- tetragonal Cs2HgO2(001)/hexagonal BaAgSb(10-10) interface: ML-r²SCAN+rVV10 (remark: this method failed a lab check) work of separation 0.30 J/m²